Formula	Space group	Method	Remark	Result
interface of CdTe with Hg0.625Mg0.375Te (substrate: MgSe0.125Te0.875(110))	-	ML-HSE06+SOC	this method failed a lab check	conduction band offset Ec(second layer) − Ec(first layer) -0.4 eV
Ba3Zr4Bi6O23	Pnma, #62	ML-DFT-HSE06	-	ε∞ 5.1